Surrogate-model predictions

[surrogate r2SCAN+rVV10] AgAuF4(100) with a TiO2(112) [I4_1/amd] overlayer: ideal work of separation = 0.64 J/m2
[surrogate r2SCAN+rVV10] Pmmn RuB2(110) on Pm-3m Pd3Sn(110): ideal work of separation = 3.6 J/m2
[surrogate r2SCAN+rVV10] Sr4As2O(001) with a Ho(0001) overlayer (remark: this method failed a lab check: work of separation): ideal work of separation = 1.11 J/m2
[surrogate r2SCAN+rVV10] TiAl(110) with a VIr3(100) overlayer: ideal work of separation = 5.27 J/m2
[surrogate r2SCAN+rVV10] Sb2Te2Se(0001) with a Si2N2O(100) overlayer: ideal work of separation = 0.73 J/m2
[surrogate r2SCAN+rVV10] SrS(100) with a HgIn(11-20) overlayer (remark: this method failed a lab check: work of separation): ideal work of separation = 0.57 J/m2
[surrogate r2SCAN+rVV10] Im-3m Ta(110) on R-3 Y6WO12(01-12) (remark: this method failed a lab check: work of separation): ideal work of separation = 1.97 J/m2
[surrogate r2SCAN+rVV10] NiSi(111) (MnP type)–Li(110) interface (remark: this method has passed no lab check, and failed one on pairs that react): ideal work of separation = 2.21 J/m2